# Surrogate-model predictions for known or invented materials (not simulated directly)

Formula	Space group	Case	Method	Surface energy σ [J/m²]
Pd5Cu4Al (111) surface	P4/mmm	-	ML-r2SCAN	1.7
Li6Al2Si (01-13) surface	P-3m1	-	ML-r2SCAN	0.7
Zn3InN3	P63/mmc	(10-12) surface	ML-r2SCAN	1.2
BiCuGe2Te6 (0001) surface	R-3	-	ML-r²SCAN+rVV10	0.1
Sr2GaAsO6 (110) surface	I4/m	-	ML-r2SCAN	1.2
PbTiO3	R3c	(10-14) surface	ML-r²SCAN+U	1.0
AgGaS2	Pna21	(010) surface	ML-r²SCAN+rVV10	0.5
Sc2Cd3InGa3Te12 (001) surface	P-1	-	ML-r2SCAN	0.2
PaSc3Pd12	Im-3m	(211) surface	ML-r2SCAN	1.8
CaY2In9 (001) surface	P4/mmm	-	ML-PBEsol	0.8
Rh5Tl3 (310) surface	Cmmm	-	ML-r2SCAN	1.1
Sc3ThZrCN4 (11-1) surface	Cm	-	ML-r2SCAN	1.2